Machine-learning estimates, not calculations

## Cr2AlC(0001)/Ga2AsP(100) [zincblende (110)] interface
estimated r2SCAN+rVV10 results
remark: this method failed a lab check: work of separation
work of separation per unit area: 3.09 J m⁻²

## Fm-3m Al(100) on P4/nmm ZrS(001)
estimated r2SCAN+rVV10 results
work of separation per unit area: 0.72 J m⁻²